# Estimates from a network trained on simulations for real and hypothetical materials (not simulated directly)

Calculations on VSbS5 [No. 15] with ML-r²SCAN yield a high-frequency dielectric constant ε∞ (r2SCAN) of 8.7.

Calculations on Rb2FeI4 [No. 11] with ML-HSE06 yield an optical dielectric constant of 3.23.

Calculations on PuS2I4O14 [No. 122] with ML-r²SCAN yield an optical dielectric constant of 4.11.

With ML-r²SCAN, we obtain for scandium pyrogermanate [No. 12] an optical dielectric constant of 3.57.

Calculations on Li3GaP2 [No. 64] with ML-HSE06 yield an optical dielectric constant of 7.34.

Calculations on CaLa3Mn4O10 [No. 7] with ML-HSE06 yield an optical dielectric constant of 5.19.

Calculations on Pb2ZrPoO6 [C2/m] with ML-HSE06 yield an optical dielectric constant of 6.12.

With ML-r²SCAN, we obtain for K2Be3H8 [No. 2] a high-frequency dielectric constant ε∞ (r2SCAN) of 2.53.

With ML-r²SCAN, we obtain for TlNb7O19 [P-6c2] a high-frequency dielectric constant ε∞ (r2SCAN) of 6.06.

Calculations on CaFeScO4 [No. 129] with ML-r2SCAN+U yield an optical dielectric constant of 4.64.

With ML-HSE06, on the structure from r2SCAN+U, we obtain for K3Cr3Te3AuO13 [R-3] an optical dielectric constant of 3.68.

With ML-r²SCAN, we obtain for Sm2ErRePO9 [No. 141] an optical dielectric constant of 4.35.

With ML-HSEsol, we obtain for ordered ZnHfAs0.5P1.5 [No. 5] an optical dielectric constant of 10.4.

Calculations on BaBe2(PO4)2 [No. 164] with ML-r²SCAN yield a high-frequency dielectric constant ε∞ (r2SCAN) of 2.69.

Calculations on Cs2LiZnAs3O10 [No. 71] with ML-HSE06 yield an optical dielectric constant of 2.67.

With ML-r²SCAN, we obtain for SrCaTa3NbGe8O28 [P1] a high-frequency dielectric constant ε∞ (r2SCAN) of 3.48.